Estimated by a model fitted to DFT

ML-HSE06 predicts that a Ge–F defect pair (Ge_W–F_i) in tungstenite (tungsten(IV) sulfide) (#194) has a binding energy (positive if they attract) (Ge_W(-2) + F_i(-1) → Ge_W–F_i(-3)) of -0.86 eV.